Estimates, from a fitted model

For each compound: ML-estimated average atomic volume [Å^3]; ML-estimated bulk modulus [GPa]
potassium hexachloroplumbate (K2PbCl6) 28.7, 13
H16 Lu5 O10 Re2 Te2 V2 11.14, 69
Cs3 I6 O18 Yb1 18.48, 26
YW12 16.55, 280
Cs2 K1 Mn1 N6 O6 17.14, 26
Al2 Ga2 O8 Si1 10.64, 170
Au2 Ca9 O12 (Pnma, No. 62) 13.65, 110
Pb0.87Sr0.13Se 29.0, 51